ML-r2SCAN+rVV10 predicts that Ca2HgZnS4 in R3m has a bulk modulus of 55 GPa.